Formula, Symmetry, Functional, Result
Ti3Mn9Al3Pt, P4/mmm, ML-r²SCAN, abs(P(EF)) 22.4 %
bcc W (110)/BaGeO3 (001) interface, -, ML-r2SCAN+rVV10, minimum interfacial distance 2.07 Å